Neural-network predictions for known or invented materials (not first-principles results)

Compound	Symmetry	Theory	Electron effective mass me* along the c direction [m0]
Ag2HfBr2Cl4	I4/mmm	ML-r²SCAN+rVV10	2.33
Sr7MgMn8H28F6	P-1	ML-r²SCAN+U	2.55
BCl5Rb2SSr	C2/c	ML-r²SCAN+rVV10	1.25
HI3Zr	Ima2	ML-r²SCAN+rVV10	1.70
AuPuRbS3	Cmcm	ML-r²SCAN+rVV10	8.7
ZnSc2Se4	I-4	ML-r²SCAN+rVV10	0.95
AlV2NiO5	C2/c	ML-r²SCAN+U	4.4
Cs2AuPS4	Pbcm	ML-r²SCAN+rVV10	0.64
CoFeO3	Pna2_1	ML-r²SCAN+U	9.8
Ba2GeS2Te2	P2_1/m	ML-r²SCAN+rVV10	0.44
Cl5CuK3	P2_1/m	ML-r²SCAN+rVV10	18.2
As2Mn2Zn	P4_2/nmc	ML-DFT (r2SCAN)	1.03
Be2MoO7Te	P2_1	ML-DFT (r2SCAN)	5.4
F4FrLa	I4_1/amd	ML-DFT (r2SCAN)	2.57
Ba2MnO6Zr	I4/m	ML-r²SCAN+U	1.09
BaFeIO6	P312	ML-DFT (r2SCAN)	8.3
O4Rb2SnSr	I-4	ML-DFT (r2SCAN)	0.46
ClFrI2Pb	P1	ML-r²SCAN+rVV10	0.47
Cu2F2O	C2/c	ML-r²SCAN+U	5.2
LiNdO6Sn2	Pmc2_1	ML-DFT (r2SCAN)	0.39
As2GaKNa2	Ibam	ML-r²SCAN+rVV10	0.163
Sr3Bi(BO3)3	R-3	ML-DFT (r2SCAN)	1.75
AtBaNdO2	P4/nmm	ML-r²SCAN+rVV10	1.29
Al2O5Si	Pc	ML-DFT (r2SCAN)	0.48